1. beta-silver aluminate, Mg replacing Al (Mg(Al)): ML-HSE06 hybrid DFT (remark: further charges may be stable) transition level above valence band (0/-1) 0.7 eV
2. Ta2Pt3Se8 (Pbam), Cr on Ta's site: ML-r2SCAN with HSE06 band edges (remark: further charges may be stable) transition level above valence band (0/-1) 0.8 eV
3. orthorhombic Lu₂CuB₁₀ (Pbam, orthorhombic): ML-r2SCAN meta-GGA shear modulus 119 GPa
4. Cd3Te2S (P3m1): ML-r2SCAN+rVV10 mean linear thermal expansion at 300 K 4 ppm/K
5. orthorhombic Cu₃W (Pmmn, orthorhombic), (001) surface plane: ML-r2SCAN meta-GGA work function 4.7 eV
6. hexagonal strontium (P6₃/mmc, hexagonal), neutral vacancy (V(Sr)), strontium-rich environment: ML-r2SCAN meta-GGA formation energy 1.1 eV
7. orthorhombic LaGa₂Ni₂Sn₆ (Pmmm, orthorhombic): ML-r2SCAN meta-GGA formation energy -0.2 eV/atom
8. orthorhombic In₂SbPO₇ (Pnma, orthorhombic), O-site vacancy (V(O)): ML-r2SCAN with HSE06 band edges (remark: further charges may be stable) transition level above valence band (+1/0) 2.3 eV
9. SrRu2Ag2 (P4/nmm), (100) surface: ML-r2SCAN meta-GGA surface energy 1.0 J/m2
10. monoclinic Sr₂NbN₃ (C2/c, monoclinic), (111) surface plane, from the bulk band edges: ML-r2SCAN meta-GGA ionization potential 3.2 eV
11. Al(110) (Fm3̄m)/FeS₂(100) (Pa3̄) Schottky contact: ML-r2SCAN+rVV10 with HSE06 band edges (remark: this method failed a lab check) electron barrier 0.4 eV
12. monoclinic Ca₆Zn₂Co₂Sn₂Au (C2/m, monoclinic): ML-r2SCAN+rVV10 shear modulus 23 GPa